Task: estimate the ML-r²SCAN shifted to the HSE06 gap result for monoclinic Y2Sr2O5 (space group C2, No. 5).
Answer: direct absorption edge (α = 10 μm⁻¹) 6.00 eV